Ca$_4$Mg$_3$SiO$_9$ (P2$_1$) by ML-r2SCAN → high-frequency dielectric constant ε$_∞$ (r2SCAN) 3.03
CuCaN$_2$ (R$\bar{3}$m) by ML-HSE06, on the structure from r2SCAN → high-frequency dielectric constant (HSE06) 6.06
La$_2$MgSnO$_6$ (R3) by ML-r2SCAN → optical permittivity ε$_{opt}$ 4.22
Li$_2$MoOF$_5$ (Cm) by ML-r2SCAN+U and HSE06 → optical permittivity ε$_{opt}$ 2.44
Ta$_8$Fe$_4$Co$_3$NiSn$_4$Sb$_4$ (P$\bar{1}$) by ML-r2SCAN → high-frequency dielectric constant ε$_∞$ (r2SCAN) 21.7
ScErO$_3$ (Pbca) by ML-r2SCAN → high-frequency dielectric constant ε$_∞$ (r2SCAN) 4.31
Mn$_3$V$_2$Si$_3$O$_{12}$ (P$\bar{1}$) by ML-HSE06 → optical permittivity ε$_{opt}$ 3.65
Li$_4$(OH)$_3$Cl (P2$_1$/m) by ML-r2SCAN → optical permittivity ε$_{opt}$ 2.20
KAuS (C2/m) by ML-r2SCAN → high-frequency dielectric constant ε$_∞$ (r2SCAN) 4.34
Mg$_3$NiMnO$_6$ (P$\bar{1}$) by ML-HSE06 → optical permittivity ε$_{opt}$ 4.17
TaSbO4 (P1) by ML-HSE06 → optical permittivity ε$_{opt}$ 4.74
SrCa3SnO2 (F-43m) by ML-HSE06 → optical permittivity ε$_{opt}$ 9.3
VZn$_4$AsO$_9$ (P1) by ML-HSE06 → optical permittivity ε$_{opt}$ 3.76
KBa$_2$SrPOTe (Imm2) by ML-r2SCAN → optical permittivity ε$_{opt}$ 5.51
Zn$_3$As$_2$ (R$\bar{3}$) by ML-r2SCAN → optical permittivity ε$_{opt}$ 15.8
BaMn(CO$_3$)F$_2$ (P6$_3$/m) by ML-HSE06 → optical permittivity ε$_{opt}$ 2.71
Y$_2$ZnAg$_2$Se$_5$ (Fm$\bar{3}$m) by ML-HSE06 → optical permittivity ε$_{opt}$ 7.93
BAsO$_4$ (P2/c) by ML-r2SCAN → optical permittivity ε$_{opt}$ 3.06
CN (F-43m) by ML-r2SCAN → high-frequency dielectric constant ε$_∞$ (r2SCAN) 4.50
Rb16NbAl16VO39 (Pnma) by ML-r2SCAN → high-frequency dielectric constant ε$_∞$ (r2SCAN) 2.65
CsH (Fm$\bar{3}$m) by ML-r2SCAN → high-frequency dielectric constant ε$_∞$ (r2SCAN) 2.91
ZnMnF$_4$ (C2/c) by ML-r2SCAN+U and HSE06 → optical permittivity ε$_{opt}$ 2.31
Ca$_2$FeMo$_3$O$_{12}$ (R3) by ML-HSE06 → optical permittivity ε$_{opt}$ 3.56
NaGaF$_4$ (P2$_1$/c) by ML-r2SCAN → optical permittivity ε$_{opt}$ 2.03